Surrogate-model predictions

compound & symmetry & case & method & result \\
\hline
polar orthorhombic HfO2 & - & scandium on the hafnium site paired with a tantalum atom occupying a hafnium site & ML-estimated HSE06 & pair binding energy at total charge -6 -0.54 eV \\
orthorhombic Si2N2O & - & F_O-Mn_i pair & surrogate HSE06 & defect-pair binding energy for F_O(-1) + Mn_i(0) → F_O–Mn_i(-1) 0.76 eV \\
bixbyite Y2O3 & - & Ba_Y substitutional defect and a single Fe atom replacing Y side by side & ML-HSE06 & charge-neutral pair binding energy 0.96 eV \\
β-Ga2O3 & - & Ag on Ga's site next to Be on Ga's site & ML-predicted HSE06 & binding energy when E_F lies at the conduction band's bottom -0.53 eV \\
β-Si3N4 & P63/m & nearest-neighbour pair of one Sn atom in place of a host Si atom and one Sn atom in place of a host Si atom & surrogate HSE06 & charge-conserving binding energy for Sn_Si(0) + Sn_Si(0) → Sn_Si–Sn_Si(0) -0.18 eV \\
α-quartz SiO2 & - & one Ga atom in place of a host O atom next to a single Na interstitial & ML-HSE06 & energy gain upon Ga_O(+1) + Na_i(+1) → Ga_O–Na_i(+2) -0.5 eV \\
cubic BN & - & C on B's site next to interstitial Fe & estimated HSE06 & binding energy (positive if they attract) (Fermi level at the conduction band's bottom) 1.97 eV \\
zinc-blende GaSb & F-43m & magnesium replacing a gallium atom next to a P_Ga substitution & ML-estimated HSE06 & fixed-charge binding energy (q = +1) 0.52 eV \\